# Approximate values from a learned model for known or invented materials

ML-RPBE run on cubic Sc3Pd6Ge2 (Im-3m), (110) facet finished: adsorption energy of S by RPBE = -2.58 eV
ML-DD-RSH-CAM run on GeAsSe (Pnna), N on Se's site (remark: further charges may be stable) finished: transition level above valence band (0/-1) = 0.95 eV
ML-r²SCAN run on rhombohedral Ca4La2Ti3P2O18 (R-3m) finished: electron effective mass = 3.1 electron masses
ML-HSE06 + SOC run on interface of AlP with AlxGa1−xAs (x = 0.375), coherently strained to (001)-oriented GaAs (remark: this method failed a lab check) finished: hole barrier from the first layer into the second = -0.72 eV
ML-r2SCAN+rVV10 with HSE06 band edges run on pyrite-type CuS2(100)/orthorhombic Ba5Sb4(201), lattice match 3 (remark: this method failed a lab check) finished: electron barrier = 0.58 eV
ML-r2SCAN with HSE06 band edges run on orthorhombic PtGeSe (Pca2_1), substitutional Ru impurity at the Se site (Ru_{Se}) (remark: further charges may be stable) finished: transition level above valence band (0/-1) = 0.47 eV
ML-r2SCAN with HSE06 band edges run on monoclinic Ca(ClO3)2·H2O (C2/c), H vacancy (V_{H}) (remark: further charges may be stable) finished: transition level above valence band (+1/0) = 1.18 eV
ML-r2SCAN with HSE06 band edges run on interface between NiZn and Ge(001) (remark: this method failed a lab check) finished: electron barrier = 0.53 eV
ML-r²SCAN run on ZnGa2SnP4 (I-42m), (102) surface, from the bulk band edges finished: ionization energy = 5.41 eV
ML-r2SCAN+rVV10 run on hexagonal Hf3Al3C5(0001)/cubic Sc2O3(100) (remark: this method failed a lab check) finished: work of separation = 1.93 J/m²
ML-r2SCAN+rVV10 with HSE06 band edges run on tetragonal Zr2Si(001)/tetragonal PbTiO3(100) (remark: this method failed a lab check) finished: electron barrier = 0.21 eV
ML-r2SCAN+rVV10 run on bilayer BiAsO3 (remark: this method failed a lab check) finished: work of separation = 0.372 J/m²
ML-r2SCAN+rVV10 run on hexagonal Ag (P6_3/mmc), (21-30) facet finished: surface energy = 1.29 J/m²
ML-r2SCAN+rVV10 run on amorphous Fe70Y17B10Mg3 oxynitride with 20% N (remark: a learned potential made the glass) finished: formation energy = -2.07 eV/atom
ML-r²SCAN run on Sc3O4F (P-62c), (0001) surface, from the bulk band edges finished: ionization energy = 6.90 eV
ML-r2SCAN+rVV10 run on monoclinic C10H18N8S2 (C2/c) finished: bulk modulus = 13.4 GPa
ML-HSE run on trigonal CdNiIO6 (P-31c) finished: predicted band gap = 2.27 eV
ML-r²SCAN run on CoLu on amorphous ZrO2 (remark: a learned potential made the glass) finished: unrelaxed work of separation = 3.75 J/m²
ML-r2SCAN+rVV10 run on Ni(111) in contact with tugarinovite-type MoO2(−101) (remark: this method failed a lab check) finished: work of separation = 1.82 J/m²
ML-r2SCAN+rVV10 run on amorphous Si95Ca5 oxynitride with 20% N (remark: a learned potential made the glass) finished: formation energy = -2.53 eV/atom
ML-r2SCAN+rVV10 run on monoclinic Li2SrSnBr6 (C2/c) finished: hole mass = 2.91 m_e
ML-r²SCAN run on stack with Be oxide between amorphous SiO2 and amorphous HfO2 at a coverage of 3.6×10¹⁴ cations/cm² (remark: a learned potential made the glass; this method failed a lab check; the HfO2 is largely crystalline) finished: threshold shift = 0.054 V
ML-HSE06 + SOC run on interface of InxGa1−xP (x = 0.5) with MgS, coherently strained to (001)-oriented AlP0.5625Sb0.4375 (remark: this method failed a lab check) finished: hole barrier from the first layer into the second = 2.00 eV
ML-HSE run on monoclinic RaRuTeO6 (P2_1) (remark: without LO-TO splitting) finished: highest zone-center phonon = 743 cm⁻¹